Learned estimates of DFT results for possibly hypothetical materials.

ML-HSE06 gives a (2-1-12)-oriented trigonal PbFeIO6 surface (P312) (from the bulk band edges) an ionization energy of 7.11 eV.

ML-r²SCAN predicts that a (100)-oriented monoclinic Pt2Bi3Sn surface (P2_1) has an adsorption energy of S by r2SCAN of -0.11 eV.

ML-HSE06+SOC gives a ZnTe/MgSe0.375Te0.625 heterostructure on a (001) InP substrate (remark: this method failed a lab check) a hole barrier from the first layer into the second of 0.84 eV.

ML-r2SCAN+U gives a (10-1)-oriented monoclinic V3In3Fe4O2F20 surface (C2) a surface energy of 0.40 J/m2.